At the ML-r²SCAN level, monoclinic Ti₆OS₂ (space group C2/m) shows a ρ × λ (worst axis) of 30 ×10⁻¹⁶ Ω m².